Output of a DFT surrogate for possibly hypothetical materials (not simulated directly):

Compound	Space group	Theory	Predicted band gap [eV]
CaRhIr2B2	Cmmm	ML-DFT-HSE06	0.00